- monoclinic Ba$_6$Ti$_2$O (space group No. 14): ML-HSE06 estimated E$_g$ 0.00 eV
- ErSb on InAs(001): ML-r²SCAN interface energy E$_{int}$ -0.01 J m⁻²